Neural-network predictions for real and hypothetical materials (not first-principles results)

ML-r2SCAN+rVV10 predicts that Cs2PaCu2Ge2S8 [C2/m] has a spacing between the uppermost valence band and the next one of like spin of 0.652 eV.
ML-r2SCAN+U predicts that HoNi3Ag2PdF15 [P21/m] has a spacing between the uppermost valence band and the next one of like spin of 0.006 eV.
ML-r2SCAN+U gives Cu3Fe2Nb(PO4)6 [P1] a spacing between the uppermost valence band and the next one of like spin of 0.188 eV.
ML-r2SCAN+U predicts that strontium manganese fluoride (SrMnF4) [Cmc21] has a spacing between the uppermost valence band and the next one of like spin of 0.016 eV.
ML-r2SCAN+U gives barium actinium nickel oxide (BaAc2NiO5) [Immm] a spacing between the uppermost valence band and the next one of like spin of 0.301 eV.
ML-r2SCAN+U predicts that Ba3Cr2WO9 [P63/mmc] has a spacing between the uppermost valence band and the next one of like spin of 0.000 eV.
ML-r2SCAN+U predicts that LiFe(HAsO3)2 [I-42d] has a spacing between the uppermost valence band and the next one of like spin of 0.006 eV.
ML-r2SCAN+rVV10 predicts that francium plutonium iodide (Fr2PuI6) [P-1] has a spacing between the uppermost valence band and the next one of like spin of 0.035 eV.
ML-r2SCAN+rVV10 predicts that K3Gd3As4Se16 [C2/c] has a spacing between the uppermost valence band and the next one of like spin of 0.012 eV.
ML-r2SCAN+rVV10 predicts that ZnMnLu4S8 [P-4] has a spacing between the uppermost valence band and the next one of like spin of 0.014 eV.
ML-r2SCAN+U+rVV10 gives Ga2FeH3O6 [R3m] a spacing between the uppermost valence band and the next one of like spin of 0.015 eV.
ML-r2SCAN+U gives MgCa2Co2(VO4)4 [C2/m] a spacing between the uppermost valence band and the next one of like spin of 0.019 eV.
ML-r2SCAN+U predicts that MgBe4Ni6O16 [Cm] has a spacing between the uppermost valence band and the next one of like spin of 0.082 eV.
ML-r2SCAN+U gives Na2MoO2(BO3) [Cmcm] a spacing between the uppermost valence band and the next one of like spin of 0.003 eV.
ML-r2SCAN+rVV10 gives C8H16FeN8Zn [P-1] a spacing between the uppermost valence band and the next one of like spin of 0.020 eV.
ML-r2SCAN+rVV10 predicts that RbNa2GdBr6 [R3] has a spacing between the uppermost valence band and the next one of like spin of 0.003 eV.
ML-r²SCAN predicts that CuMg2(VO4)2 [P-1] has a spacing between the uppermost valence band and the next one of like spin of 0.422 eV.
ML-r2SCAN+U predicts that lithium indium manganese chloride (LiInMnCl4) [Imma] has a spacing between the uppermost valence band and the next one of like spin of 0.056 eV.
ML-r2SCAN+rVV10 predicts that La4PuNpPb2S8 [P-1] has a spacing between the uppermost valence band and the next one of like spin of 0.045 eV.
ML-r²SCAN predicts that copper calcium niobium oxide (CuCa2Nb2O8) [C2/c] has a spacing between the uppermost valence band and the next one of like spin of 0.020 eV.
ML-r2SCAN+U+rVV10 gives francium iron chloride (Fr2FeCl4) [I4/mmm] a spacing between the uppermost valence band and the next one of like spin of 1.019 eV.
ML-r²SCAN gives NiSe(AsN)6 [Fm-3m] a spacing between the uppermost valence band and the next one of like spin of 0.021 eV.
ML-r²SCAN predicts that MnAl4Ge2S6 [Pnma] has a spacing between the uppermost valence band and the next one of like spin of 0.002 eV.
ML-r2SCAN+U gives CuH10As4O16 [P-1] a spacing between the uppermost valence band and the next one of like spin of 0.415 eV.
ML-r2SCAN+U gives MgCoTi2Zn3(PO4)6 [P1] a spacing between the uppermost valence band and the next one of like spin of 0.146 eV.
ML-r2SCAN+U gives MnAg2I2Cl2 [P-1] a spacing between the uppermost valence band and the next one of like spin of 0.039 eV.
ML-r²SCAN predicts that Cu3(AsO4)2 [P21/c] has a spacing between the uppermost valence band and the next one of like spin of 0.006 eV.
ML-r2SCAN+U predicts that ZnNiMn3O8 [R-3m] has a spacing between the uppermost valence band and the next one of like spin of 0.077 eV.
ML-r2SCAN+U gives magnesium iron gallium oxide (Mg2FeGaO6) [R3] a spacing between the uppermost valence band and the next one of like spin of 0.021 eV.
ML-r2SCAN+U predicts that Mn3TiSe6Te2O24 [R3] has a spacing between the uppermost valence band and the next one of like spin of 0.023 eV.
ML-r2SCAN+U gives calcium magnesium manganese oxide (Ca2Mg2Mn9O13) [P3] a spacing between the uppermost valence band and the next one of like spin of 0.002 eV.
ML-r2SCAN+U gives AgHg2As6Ir3O21 [Cmmm] a spacing between the uppermost valence band and the next one of like spin of 0.013 eV.